Neural-network predictions for materials that may not exist (not simulated directly)

a bilayer of NiS$_{2}$Cl was studied in ML-r2SCAN+rVV10 (remark: this method failed a lab check), where its work of separation W$_{sep}$ equals 0.32 J/m^2.
a bilayer of TaMn$_{2}$S$_{2}$ was studied in ML-r2SCAN+rVV10 (remark: this method failed a lab check), where its work of separation W$_{sep}$ equals 0.39 J/m^2.
Within ML-r2SCAN+rVV10, a bilayer of AuSe (remark: this method failed a lab check) is found to have a work of separation W$_{sep}$ of 0.40 J/m^2.
a bilayer of Ta$_{2}$S was studied in ML-r2SCAN+rVV10 (remark: this method failed a lab check), where its work of separation W$_{sep}$ equals 0.62 J/m^2.